Machine-learning estimates, not calculations

C replacing an O atom paired with a Nb atom occupying a Ga site in beta-Ga2O3 (space group C2/m) was studied in ML-predicted HSE06 (remark: shallow levels aren't counted), where its ε(+2/+1) measured down from the conduction band edge equals 1.61 eV. Within ML-estimated HSE06, F replacing an O atom paired with substitutional P on the Hf sublattice in monoclinic HfO2 (space group P21/c) (remark: shallow levels aren't counted) is found to have a +2/0 level below the conduction band minimum of 1.82 eV. Within ML-HSE06, C on the O site next to Sn on the Si site in orthorhombic Si2N2O (remark: shallow levels aren't counted) is found to have a E_C − ε(-1/-2) of 2.67 eV. One N atom in place of a host O atom with Cu at an interstitial site as its nearest neighbour in bixbyite Sc2O3 was studied in surrogate HSE06 (remark: shallow levels aren't counted), where its ε(+4/+2) measured down from the conduction band edge equals 4.5 eV. The W_Al-H_i pair in rhombohedral LaAlO3 was studied in surrogate HSE06 (remark: shallow levels aren't counted), where its depth of the -1/-2 level below the CBM equals 0.04 eV. The Cr_i-N_i pair in diamond cubic Si was studied in ML-HSE06 (remark: shallow levels aren't counted), where its transition level below conduction band (+1/0) equals 0.72 eV. The first-neighbour pair formed by the In_Zr substitutional defect and Ge occupying one Hf site in HfZrO4 (space group Pc) (an ordered alloy) was studied in ML-HSE06 (remark: shallow levels aren't counted), where its transition level below conduction band (+1/0) equals 4.96 eV. The Lu_Zr-N_i complex in monoclinic ZrO2 was studied in ML-estimated HSE06 (remark: shallow levels aren't counted), where its CBM-referenced depth of ε(+2/+1) equals 3.98 eV. Mg occupying one Hf site and one Mn atom in an interstitial position on neighbouring sites in hafnon, HfSiO4 was studied in ML-HSE06 (remark: shallow levels aren't counted), where its 0/-1 transition level relative to the CBM (downward) equals 3 eV. A vacancy of C next to interstitial Co in C (space group Fd-3m) was studied in surrogate HSE06 (remark: shallow levels aren't counted), where its E_C − ε(+1/0) equals 4.67 eV. Within ML-predicted HSE06, the V_N defect and a single As atom replacing N side by side in wurtzite AlN (remark: shallow levels aren't counted) is found to have a -1/-2 transition level relative to the CBM (downward) of 0.23 eV. Within surrogate HSE06, substitutional La on the Ge site immediately neighbouring N substituting for O in rutile GeO2 (space group P42/mnm) (remark: shallow levels aren't counted) is found to have a distance of the +2/0 level below the conduction band of 2.46 eV. A Mn_i interstitial beside Ti in place of one Ga atom in wurtzite GaN was studied in ML-predicted HSE06 (remark: shallow levels aren't counted), where its transition level below conduction band (+1/0) equals 0.68 eV. C at an O site next to a K atom at an interstitial site in wurtzite BeO was studied in estimated HSE06 (remark: shallow levels aren't counted), where its ε(+5/+4) measured down from the conduction band edge equals 9.32 eV. Within ML-HSE06, the Ca_W-V_W complex in bulk 2H-WSe2 (remark: shallow levels aren't counted) is found to have a transition level below conduction band (-1/-2) of 0.61 eV. The Ag_Mg-Li_Mg pair in MgO (space group Fm-3m) was studied in estimated HSE06 (remark: shallow levels aren't counted), where its distance of the -1/-2 level below the conduction band equals 3.71 eV.